A fitted model's guesses for materials that may not exist (not calculations)

Compound & Symmetry & Case & Theory & Remark & Donor level (0/+) above E$_{v}$ [eV] \\
\hline
orthorhombic SrPdO$_{3}$ & C222$_{1}$ & point defect V$_\text{Sr}$ & ML-r2SCAN with HSE06 band edges & further charges may be stable & 0.59 \\